Surrogate-model predictions

surrogate r2SCAN+rVV10 gives Pnma IrSi(101) on Fm-3m Cu(111) a separation work of 3.49 J m-2.
surrogate r2SCAN+rVV10 predicts that CsAuCl3 (112)/AlSb (110) has a separation work of 1.09 J m-2.